Surrogate-model predictions

w-AlN, Fe_i defect and an empty N lattice site on neighbouring sites / ML-HSE06 (remark: shallow levels aren't counted) / transition level for +1/0 relative to the VBM 3.72 eV
o-HfO2 (Pca21), single As atom replacing O and Sc at a site normally held by Hf side by side / ML-estimated HSE06 (remark: shallow levels aren't counted) / position of the +4/+2 level above the VBM 1.92 eV